Within ML-r²SCAN+rVV10, rhombohedral Bi2Sb2Te3O3 [R3m, no. 160] (remark: without LO-TO splitting) is found to have a top zone-centre optical mode of 411 cm-1.

Within ML-r²SCAN, LiZr2O3 [P63/mcm] is found to have a CBM effective mass of 1.19 m_0.

hexagonal ordered GaSe0.75S0.25 [P6_3mc, no. 186] was studied in ML-r²SCAN+rVV10, averaged at 300 K, where its ⟨m_h*⟩ equals 0.42 m_0.

Within ML-r²SCAN, a crystalline VNbN2 gate on a-Al2O3, with 2 O/nm² at the interface (remark: a learned potential made the glass) is found to have a work of separation with slabs frozen at the interface geometry of 2.59 J m⁻².